Surrogate-model predictions for real and hypothetical materials.

* AlRhSi<sub>4</sub> (P2, monoclinic), (0 1 0) facet: ML-r2SCAN surface energy γ 1.3 J/m2